Estimates, from a fitted model

# ML-estimated linear expansion coefficient [×10⁻⁶ K⁻¹]
Al1.6Fe0.4O3 6.7
Ta0.2Ru0.8 8.0
KIrO4 28.7
cubic CeB13 (Fm-3c) 5.2
Ta0.12Fe0.88 10.1
Hf1.6S0.4InC 9.0
Li2Ni2TeO6 16.0
Ba2DyTaO6 7.0
HfPt2Al 10.3
Mn5IrPb6O16 10.6
Yb2Si4N6C 4.8
TiC0.16N0.84 9.1
La0.64Ti0.36O2 11.4
Pr2Ge2O7 8.5
Ce0.59Ti0.41O2 9.4
Pb0.79Sr0.21Te 19.7
Te2CuS 12.0
cubic LiSc2O4 (Fd-3m) 12.7
MnCo0.32Fe1.68O4 8.7
Sc5.7Y0.3Sb5Te 12.1
V6Ni2Mn 9.9
rhombohedral Hg0.99Ir0.01 (R-3m) 34.9
Cs2.2NaLi0.8Mo2O8 28.3
Bi2Te0.1O2.9 14.5
RbLu(WO4)2 9.9
La0.4Lu0.6B6.2 5.4
ZnH2 (Pnma) 23.3
Y3ScO6 8.5
CrSe2 11.1
Nb6GaSiC4 8.5
TlNiF5 17.9
Sc0.69Al0.31N 7.9